Within an ML model of a dielectric-dependent hybrid with spin–orbit coupling, the junction between Pb0.5Sr0.5HfO3 and PbSn0.5Zr0.5O3 on SrTiO3(001) (remark: this method failed a lab check) is found to have a conduction band offset Ec(PbZr0.5Sn0.5O3) − Ec(Sr0.5Pb0.5HfO3) of -1.0 eV.
Within ML-DFT (r2SCAN), MgAl4SiSb6 (I-42d) is found to have a predicted band-gap energy of 1.2 eV.
Vanadium substituting for Al in cubic ordered Ga0.875Al0.125As (F-43m, #216) (at the defect's most favorable μ limit) was studied in ML-r2SCAN with HSE06 band edges (remark: further charges may be stable), where its defect formation enthalpy with the Fermi energy at midgap equals 1.1 eV.
orthorhombic AlHO2 (Pnma, #62) was studied in ML-DFT (r2SCAN), where its electronic contribution to the dielectric constant equals 2.9.
Within ML-hybrid DFT (HSE06), an In-on-Ba antisite defect (InBa) in orthorhombic BaGaInO4 (Cmcm, #63) (remark: further charges may be stable) is found to have a (0/+) defect level above the top of the valence band of 2.8 eV.
Within ML-DFT (r2SCAN), tetragonal Al4Fe3Mn (P4/mmm, #123) (remark: without LO-TO splitting) is found to have a highest Γ-point phonon frequency of 374 cm^-1.
orthorhombic Rh2Zn(110) surface (Ibam, #72) was studied in an ML model of the study of adsorption in HSE06 (starting from r2SCAN+rVV10's structures), where its S adsorption energy (HSE06) equals -1.9 eV.
amorphous 43.9Al2O3·40.3SiO2·15.8MgO was studied in ML-r2SCAN+rVV10 (remark: a learned potential made the glass), where its tensile modulus equals 119 GPa.
Within ML-r2SCAN+rVV10, In3BrCl3 (Pm-3m) is found to have a shear modulus of elasticity of 7 GPa.
NaMg2AcS4 (P2/m) was studied in ML-hybrid DFT (HSE06), where its predicted band-gap energy equals 3.1 eV.
tetragonal Al6Cu2Ni (I4/mmm, #139) was studied in ML-DFT (r2SCAN), where its resistivity ρ at 300 K equals 5 micro-ohm cm.
Within ML-r2SCAN with hybrid band edges, amorphous Ga0.5Si0.5O1.5N0.17 on GaN (remark: a learned potential made the glass; this method failed a lab check) is found to have a conduction band discontinuity (Ga0.5Si0.5O1.5N0.17 relative to GaN) of 1.9 eV.
Within ML-r2SCAN+rVV10, tetragonal Ag3Ba2S2Se2 (I4/mmm, #139) is found to have a formation enthalpy of -1.2 eV/atom.
The F vacancy (VF) in tetragonal ordered Ba0.5Sr0.5AgSeF (P4mm, #99) (at the defect's most favorable μ limit) was studied in ML-r2SCAN with HSE06 band edges (remark: further charges may be stable), where its defect formation enthalpy with the Fermi energy at midgap equals 1.3 eV.
Within ML-r2SCAN+U, orthorhombic MgNb2NiO9V (Pnma, #62) is found to have a me* of 6 m0.
Within an ML model of a dielectric-dependent hybrid with spin–orbit coupling, NaTaO3/LaScO3 on CaTiO3(001) (remark: this method failed a lab check) is found to have a valence band offset Ev(NaTaO3) − Ev(LaScO3) of -0.5 eV.